Estimates for ideal, clean interfaces

At the ML-r2SCAN+rVV10 level, the Ga2Te5(101) (I4/m)/La2Zr2O7(110) (Fd-3m) interface shows a work of separation of 0.51 J/m².